Machine-learning estimates, not calculations

As migration by the vacancy mechanism in SiC in F-43m (3C, on Si's site, paired with a vacancy of Si, charge -1) was studied in surrogate HSE, where its migration barrier equals 4.24 eV.

Within ML-predicted HSE, an interstitial Cr atom paired with a B substitutional on Ga (Cr_i–B_Ga) in CuAu-type InGaAs2 (an ordered alloy) (remark: shallow levels aren't counted) is found to have a (+1/+2) CTL below the CBM of 0.55 eV.